According to ML-hybrid DFT (HSE06), Se58As18Ge12Si12 glass (remark: a learned potential made the glass) has a predicted energy gap excluding band tails of 2.35 eV.

At the ML-r2SCAN+D3 level, Te92Ge8 glass (remark: a learned potential made the glass) shows a predicted energy gap excluding band tails of 0.86 eV.